Properties predicted by machine learning for real and hypothetical materials.

With ML-r2SCAN, we obtain for a Ge₂SnSe₄(103) slab (#121) a surface energy γ of 0.13 J/m2.
With ML-r2SCAN, we obtain for a CuAl₃NbTm₆O₁₇(010) slab (#44) a surface energy γ of 1.44 J/m2.